Estimated by a model fitted to DFT

| Crystal | System | Functional | Remark | (5-/6-) charge transition level above the VBM [eV] |
|---|---|---|---|---|
| ferroelectric orthorhombic hafnium dioxide | silicon–rhenium complex (SiHf–ReHf) | surrogate HSE | shallow levels aren't counted | 5.76 |